ML-HSE06 hybrid DFT predicts that AuLa2O2 [I4/mmm, #139] has an estimated VBM–CBM gap of 0.00 eV. ML-r2SCAN+rVV10 gives the (001) surface of In32Ba7AgSe24 [P1, #1] a γ_surf of 0.44 J m⁻². ML-r2SCAN meta-GGA gives Cr3Ru/a-SiO2 (remark: a learned potential made the glass; this method failed a lab check) an eWF of 4.12 eV. ML-r2SCAN meta-GGA gives the (010) surface of Hf4Te23 [C2/m] a workfunction of 4.85 eV. an ML model of a dielectric-dependent hybrid+SOC gives the K0.5Na0.5Ta0.25Nb0.75O3–SrSnO3 heterointerface, pseudomorphic on LSAT(001) (remark: this method failed a lab check) a conduction band discontinuity ΔEc (positive if higher in the second layer) of 0.98 eV. ML-G0W0 with spin-orbit coupling predicts that fluorite-type radium difluoride has an estimated VBM–CBM gap of 9.97 eV. ML-r2SCAN+rVV10 with HSE06 band edges predicts that monolayer WS2 on VN(100) (remark: this method failed a lab check) has a Schottky barrier Φn of 0.30 eV. ML-r2SCAN meta-GGA predicts that Ti5TlS8 [C2/m, #12] has a modulus of elasticity in shear of 39.5 GPa. ML-r2SCAN meta-GGA predicts that InW on amorphous SiO2 (remark: a learned potential made the glass) has a work of separation W_sep without relaxation of 0.07 J m⁻². ML-r2SCAN+rVV10 gives amorphous Zr46Y29Hf25 oxide (remark: a learned potential made the glass) a Young's modulus E of 135 GPa. ML-r2SCAN+rVV10 gives the Ir(100)/ML ZrNCl contact an ideal work of separation (unrelaxed) of 0.42 J m⁻². ML-r2SCAN+rVV10 with HSE06 band edges predicts that I-42d SiO2(110) on P3121 Te(10-10) has a valence band discontinuity ΔEv (positive if higher in the film) of -4.28 eV. ML-r2SCAN meta-GGA gives Ti2HfS6 [P-31m, #162] an effective mass of holes of 0.47 m0. ML-r2SCAN+rVV10 with HSE06 band edges gives Re(0001) on top of pseudobrookite-type Ta3N5(011) a Schottky barrier Φn of 0.28 eV. ML-r2SCAN+U+rVV10 predicts that SnScLiCl6 [P-31c, #163] has a conduction-band effective mass of 3.8 m0. ML-HSE06 hybrid DFT gives Te on Si's site in Bi12SiO20 [I23] (remark: further charges may be stable) a transition level ε(+1/0) measured from the VBM of 2.32 eV.